{"formula": "GaYO3", "sg": "Pnma", "xc": "ML-r2SCAN", "hole polaron effective mass [m₀]": 8.5}
{"formula": "Zn6CuSr2", "sg": "P-3m1", "xc": "ML-r2SCAN", "cohesive energy per atom [eV/atom]": 1.95}